# Predictions of a model fitted to DFT for known or invented materials (not calculations)

Cu₃MgTe₄ (P-43m); ML-r2SCAN meta-GGA; plasma frequency: 4.00 eV